Surrogate-model predictions for materials that may not exist.

Calculations on V7Sn (space group Pm-3) with ML-r2SCAN meta-GGA yield a reflectance (650 nm) of 60.1 %.

Calculations on hexagonal Y₂CuP₂ (space group #194) with ML-r2SCAN meta-GGA yield a unscreened plasma energy of free electrons of 3.32 eV.

Calculations on orthorhombic BaSc₂CdGa₆O₁₄ (space group #29) with ML-r2SCAN meta-GGA yield an estimated gap slope with log volume of -3.13 eV.

Calculations on rhombohedral BaFe₂(PO₄)₃ (space group #167) with ML-r²SCAN+U yield a size of the spin polarisation at Fermi level of 88.9 %.

Calculations on hexagonal Al₇In₂Cu₃Pd (space group #174) with ML-r2SCAN meta-GGA yield a least unscreened plasma energy over polarisations of 4.95 eV.

Calculations on orthorhombic Ag₂(PO₃)Cl (space group #62) with ML-r2SCAN meta-GGA yield a distance to the next valence band of 0.001 eV.

Calculations on monoclinic NaLiPdO₃ (space group #12) with ML-r²SCAN shifted to the HSE06 gap yield an onset of direct absorption at 1 per μm of 3.24 eV.

With ML-r2SCAN meta-GGA, we obtain for tetragonal Ba₂Ag₄Bi₃Sb (space group #115) an absorption of a small sphere in water (700 to 1350 nm) of 10.3 μm²/μm³.